Estimates for ideal, clean interfaces

{"formula": "Li(100)/CoSn2(110) stack", "xc": "ML-r2SCAN+rVV10", "work of separation [J m⁻²]": 1.91}
{"formula": "Mo(110) on MoC(10−11) (tungsten carbide structure)", "xc": "ML-r2SCAN+rVV10", "remark": "this method has passed no lab check, and failed one on pairs that react", "work of separation [J m⁻²]": 4.53}